ML estimates for real and hypothetical materials (not first-principles results)

ML-r2SCAN gives ZnSn5Ir8Rh4 (Pm) an absorptive part of the interband relative permittivity at 1 eV of 40.8.
ML-r2SCAN gives MgMn4Au4 (I4/mmm) an absorptive part of the interband relative permittivity at 1 eV of 29.2.